Calculated results with some random noise added

| Crystal | Space group | System | Theory | Result |
|---|---|---|---|---|
| wurtzite AlN | - | Ge-on-Al substitution with the Mg_Al substitutional defect as its nearest neighbour | approximate HSE06 | binding energy (positive if they attract) (Ge_Al(-1) + Mg_Al(-1) → Ge_Al–Mg_Al(-2)) -0.4 eV |
| monoclinic ZrO₂ | P2₁/c | interstitial vanadium diffusion, q=+2, unpaired electrons: 3 | approximate r²SCAN | migration barrier (along [1 0 1]) 2.42 eV |